# Properties predicted by machine learning for real and hypothetical materials

[ML-PBEsol] Sc8In3Ge (P-62m): shear modulus = 41 GPa
[ML-r²SCAN] bismuth pyrotitanate (P2_1/c, monoclinic), (010)-oriented surface: ionization energy = 6.4 eV
[ML-HSE06] defect chalcopyrite zinc aluminum selenide, (101)-oriented surface, from the bulk band edges: ionization energy = 7.1 eV
[ML-r²SCAN+D3] glassy Si23As3S74 (remark: a learned potential made the glass): predicted gap without tail states = 2.8 eV
[ML-HSE06] BaSrHgBr6 (C2/m, monoclinic): predicted band gap = 3.5 eV
[ML-HSE06] Li4Tl4SiSnTe8 (R-3, rhombohedral): predicted band gap = 1.0 eV
[ML-r²SCAN] Zr2B2Cl (P6_3/mmc, hexagonal), (10-10)-oriented surface: surface energy = 1.6 J/m2
[ML-r²SCAN] Fe4SiO8 (C2/m, monoclinic), at 300 K: isotopically pure lattice thermal conductivity = 10 W/(m K)